Task: estimate the ML-r2SCAN meta-GGA result for Mg15NbInRh3Au22 (#65).
Answer: plasma frequency ωp 4.34 eV

Task: estimate the ML-r²SCAN+U result for CoV5(ClSn4)6 (#1).
Answer: incompressibility 36.5 GPa